Task: estimate the ML-r2SCAN with hybrid band edges result for the B0.8Ti0.2O1.6–4H-SiC interface (remark: a learned potential made the glass; this method failed a lab check).
Answer: electron barrier from 4H-SiC into B0.8Ti0.2O1.6 1.4 eV

Task: estimate the ML-r2SCAN result for amorphous tellurium tantalum strontium oxide (Te0.49Ta0.45Sr0.06O2.165) (remark: a learned potential made the glass).
Answer: formation energy -2.2 eV atom⁻¹

Task: estimate the ML-r2SCAN+rVV10 result for amorphous lanthanum hafnium titanium aluminum oxide (La0.46Hf0.19Ti0.18Al0.17O1.685) (remark: a learned potential made the glass).
Answer: formation energy -3.6 eV atom⁻¹

Task: estimate the ML-r2SCAN+U and HSE06 result for Fe3Si4O10(OH)2 (P1, triclinic).
Answer: static εr 5.5

Task: estimate the ML-r2SCAN result for Ca3In8Cu3Rh3 (P42mc, tetragonal).
Answer: G 28 GPa

Q: What does ML-r2SCAN+rVV10 give for 1L HfSe2 supported on 1T-TaS2?
A: The energy per unit area to separate the interface into unrelaxed slabs is 0.3 J m⁻².

Q: What does ML-r2SCAN+rVV10 give for C15H19IN2O2S (P-1)?
A: The effective mass of electrons is 7 m_e.

Q: What does ML-r2SCAN+rVV10 give for Cr2InGaSe6 (Ama2)?
A: The hole effective mass is 1.5 m_e.

Task: estimate the ML-r2SCAN+rVV10 result for Ti(0001) on VC(001) (rock salt structure) (remark: this method failed a lab check).
Answer: interfacial work of separation 4.4 J m⁻²

Task: estimate the ML-HSE06 on a learned potential's paths result for migration of the C vacancy in C7H6O3S (P21/c, monoclinic) (ion charge: 3, path: the easiest).
Answer: migration energy 1.0 eV

Q: What does ML-r2SCAN give for CeGa4Mg8 (I4/mmm, tetragonal)?
A: The predicted band-gap energy is 0.0 eV.

Task: estimate the ML-r2SCAN+rVV10 result for Ba3ZrTe4AsAu4 (P63/mmc, hexagonal).
Answer: formation energy from the elements -1.1 eV atom⁻¹

Q: What does ML-HSE06 give for ScGaO3 (R-3, rhombohedral)?
A: The predicted band-gap energy is 6.2 eV.

Task: estimate the ML-PBEsol result for Ti3MnRu2O (Cm).
Answer: bulk modulus B0 220 GPa

Q: What does ML-r2SCAN give for the (22-1) surface of Lu2CrTe2S4I3 (P-1)?
A: The surface formation energy is 0.2 J m⁻².

Q: What does ML-r2SCAN give for the (001) surface of Li4PtAl5 (P4/mmm)?
A: The vacuum work function is 3.1 eV.